compound & space group & theory & result \\
\hline
monoclinic LiSeCN & P2_1/c, no. 14 & ML-HSE06 & high-frequency dielectric constant ε∞ 3.19 \\
K2FeO4 & C2/m & ML-r²SCAN & electronic contribution to the dielectric constant from r2SCAN 2.96 \\
monoclinic Ho2ZnTiO6 & P2_1/c, no. 14 & ML-HSE06, on the structure from r²SCAN+U & high-frequency dielectric constant ε∞ 4.54 \\
triclinic KRbVTcF11 & P-1, no. 2 & ML-HSE06 & high-frequency dielectric constant ε∞ 2.21 \\
monoclinic TlBe(BiO2)3 & P2, no. 3 & ML-r²SCAN & high-frequency dielectric constant ε∞ 5.30 \\
monoclinic RbO2 & P2_1/c, no. 14 & ML-HSE06 & high-frequency dielectric constant ε∞ 2.32 \\
tetragonal Er3Bi6Se4S8I3 & P4/mmm, no. 123 & ML-r²SCAN & high-frequency dielectric constant ε∞ 9.7 \\
orthorhombic Rb2GeF4 & Cmcm, no. 63 & ML-HSE06 & high-frequency dielectric constant ε∞ 2.29 \\
monoclinic Cd2Te3O9 & P2_1/c, no. 14 & ML-HSE06, on the structure from r²SCAN & high-frequency dielectric constant (HSE06) 4.19 \\
monoclinic MgTaO3·2H2O & P2_1/c, no. 14 & ML-HSE06 & high-frequency dielectric constant ε∞ 2.95 \\
cubic EuSiS3 & Ia-3, no. 206 & ML-HSE06 & high-frequency dielectric constant ε∞ 4.76 \\
orthorhombic Na6FeO4 & Cmc2_1, no. 36 & ML-r²SCAN+U and HSE06 & high-frequency dielectric constant ε∞ 2.97 \\
triclinic Fr6CrNi2F14 & P-1, no. 2 & ML-r²SCAN+U and HSE06 & high-frequency dielectric constant ε∞ 2.43 \\
monoclinic Y2PtZrO6 & Cm, no. 8 & ML-HSE06 & high-frequency dielectric constant ε∞ 4.64 \\
orthorhombic Cs3Rb3Zn2O5 & C222, no. 21 & ML-r²SCAN & electronic contribution to the dielectric constant from r2SCAN 3.27 \\
monoclinic Mn2(TeO3)Br2 & P2_1/m, no. 11 & ML-r²SCAN+U and HSE06 & high-frequency dielectric constant ε∞ 3.90 \\
BaCu2SiSeTe3 & P1 & ML-HSE06 & high-frequency dielectric constant ε∞ 7.27 \\
monoclinic Ba2Gd2C4O13 & C2/c, no. 15 & ML-r²SCAN and HSE06 & high-frequency dielectric constant ε∞ 2.95 \\
orthorhombic Ta2Sb4O15 & Cmm2, no. 35 & ML-PBE0 & high-frequency dielectric constant ε∞ 3.92 \\
tetragonal MgGaAlSe4 & I-4, no. 82 & ML-r²SCAN and r²SCAN+rVV10 & high-frequency dielectric constant ε∞ 5.41 \\
LaCoO3 & Pnma & ML-HSE06, on the structure from r²SCAN+U & high-frequency dielectric constant ε∞ 6.22 \\
hexagonal Mg3MoN4 & P6_3mc, no. 186 & ML-r²SCAN & electronic contribution to the dielectric constant from r2SCAN 4.93 \\
rhombohedral Sr3PbSe4 & R-3m, no. 166 & ML-r²SCAN & electronic contribution to the dielectric constant from r2SCAN 6.11 \\
Hf3Be7Si7B14N32 & P-4m2 & ML-r²SCAN & high-frequency dielectric constant ε∞ 4.99 \\